Predictions of a model fitted to DFT for possibly hypothetical materials (not simulated directly).

[ML-r2SCAN+rVV10] orthorhombic CdBeSe₂ (100) surface [Pmc2₁, #26]: ionization potential = 6.1 eV
[ML-r2SCAN+rVV10] orthorhombic Na₃RhSe₂ (121) surface [Ibam, #72]: ionization potential = 3.1 eV